At the ML-DFT-r2SCAN level, LiMn3Al3Co3Mo3Pd7 (P4/mmm, tetragonal) shows an average elastic wave velocity vm of 3.1 km s⁻¹.
At the ML-DFT-r2SCAN level, BaSrZnGe (F-43m) shows an average elastic wave velocity vm of 2.4 km s⁻¹.
According to ML-DFT-r2SCAN, scandium zinc silicide (ScZnSi) (Pnma, orthorhombic) has an average elastic wave velocity vm of 4.1 km s⁻¹.
According to ML-DFT-r2SCAN, MnGeTe3 (C2/m) has an average elastic wave velocity vm of 1.6 km s⁻¹.
According to ML-r2SCAN+U, Zr2Nb2In3SnO16 (Cmmm, orthorhombic) has an average elastic wave velocity vm of 4.1 km s⁻¹.
According to ML-DFT-r2SCAN, the Zn-Bi compound Zn3Bi4 (C2/m, monoclinic) has an average elastic wave velocity vm of 1.4 km s⁻¹.
According to ML-DFT-r2SCAN, the Cu-Rh-Ga compound Cu4RhGa5 (P4/mmm, tetragonal) has an average elastic wave velocity vm of 2.1 km s⁻¹.
According to ML-DFT-r2SCAN, RuZr2CoPt2Al3 (Amm2) has an average elastic wave velocity vm of 3.0 km s⁻¹.
According to ML-DFT-r2SCAN, Pr4Sb2Cl5 (Immm) has an average elastic wave velocity vm of 2.3 km s⁻¹.
At the ML-DFT-r2SCAN level, the In-Ca-Ti compound InCa5Ti2 (Immm, orthorhombic) shows an average elastic wave velocity vm of 2.9 km s⁻¹.
At the ML-DFT-r2SCAN level, F3Ga4Si2 (C2/m) shows an average elastic wave velocity vm of 2.5 km s⁻¹.
At the ML-r2SCAN+rVV10 level, Gd2ScSeS2Cl3 (P-1, triclinic) shows an average elastic wave velocity vm of 2.3 km s⁻¹.